# Neural-network predictions for possibly hypothetical materials (not calculations)

ML-r2SCAN+rVV10 run on amorphous bismuth tellurium hafnium silicon oxide (Te/(Bi+Te+Hf+Si) = 0.33, Hf/(Bi+Te+Hf+Si) = 0.13, Si/(Bi+Te+Hf+Si) = 0.07) (remark: a learned potential made the glass) finished: ΔE_form = -1.73 eV atom⁻¹
ML-r2SCAN+rVV10 run on amorphous B-H-Mo-C (31 at.% H, 11 at.% Mo and 2 at.% C, balance B, 1.741 g/cm3) (remark: a learned potential made the glass) finished: ΔE_form = 0.06 eV atom⁻¹
ML-r2SCAN+rVV10 run on amorphous Si73Al22Ga5 oxide (remark: a learned potential made the glass) finished: ΔE_form = -2.94 eV atom⁻¹
ML-r2SCAN+rVV10 run on amorphous ZrPON (30.4 at.% Zr, 9.6 at.% P, 10.8 at.% O and 49.2 at.% N) (remark: a learned potential made the glass) finished: ΔE_form = -1.88 eV atom⁻¹
ML-r2SCAN+rVV10 run on amorphous Te-In-S-Sb (17 at.% In, 6 at.% S and 3 at.% Sb, balance Te) (remark: a learned potential made the glass) finished: ΔE_form = -0.09 eV atom⁻¹
ML-r2SCAN+rVV10 run on amorphous Bi-H-B (15 at.% H and 7 at.% B, balance Bi, 2.215 g/cm3) (remark: a learned potential made the glass) finished: ΔE_form = 0.11 eV atom⁻¹
ML-r2SCAN+rVV10 run on amorphous silicon gallium boron oxide (Ga/(Si+Ga+B) = 0.31, B/(Si+Ga+B) = 0.04) (remark: a learned potential made the glass) finished: ΔE_form = -2.63 eV atom⁻¹
ML-r²SCAN run on amorphous Mo85B15 (remark: a learned potential made the glass) finished: ΔE_form = 0.20 eV atom⁻¹
ML-r²SCAN run on amorphous Mo-Co-Hf (33 at.% Co and 13 at.% Hf, balance Mo) (remark: a learned potential made the glass) finished: ΔE_form = 0.19 eV atom⁻¹
ML-r2SCAN+rVV10 run on amorphous S-Sb-Hf-In (15 at.% Sb, 14 at.% Hf and 7 at.% In, balance S) (remark: a learned potential made the glass) finished: ΔE_form = -0.76 eV atom⁻¹
ML-r2SCAN+rVV10 run on amorphous Si76Zn24 oxynitride with 63% N (remark: a learned potential made the glass) finished: ΔE_form = -1.53 eV atom⁻¹
ML-r2SCAN+rVV10 run on amorphous As-Te-Ga (41 at.% Te and 9 at.% Ga, balance As) (remark: a learned potential made the glass) finished: ΔE_form = 0.03 eV atom⁻¹
ML-r2SCAN+rVV10 run on amorphous Si67Co33 oxide (remark: a learned potential made the glass) finished: ΔE_form = -2.67 eV atom⁻¹
ML-r2SCAN+rVV10 run on amorphous Si-Nb-H (30 at.% Nb and 25 at.% H, balance Si, 2.555 g/cm3) (remark: a learned potential made the glass) finished: ΔE_form = 0.03 eV atom⁻¹
ML-r2SCAN+rVV10 run on amorphous tantalum hafnium barium oxide (Ta0.87Hf0.08Ba0.05O2.385) (remark: a learned potential made the glass) finished: ΔE_form = -3.11 eV atom⁻¹
ML-r2SCAN+rVV10 run on amorphous hafnium tantalum tungsten oxide (Ta/(Hf+Ta+W) = 0.38, W/(Hf+Ta+W) = 0.18) (remark: a learned potential made the glass) finished: ΔE_form = -3.12 eV atom⁻¹